These calculated values have been blurred a little, so none is exact

When a nearest-neighbor Cl_C–Sc_Si pair in 4H-carborundum is calculated with approximate HSE, the transition level above valence band (+2/+1) is 2.1 eV.
When a nearest-neighbor La_Hf–N_O pair in HfZrO4 (hafnium zirconate) [Pc] (ordered alloy) is calculated with approximate HSE, the binding energy (positive if they attract) (La_Hf(-1) + N_O(-1) → La_Hf–N_O(-2)) is 0 eV.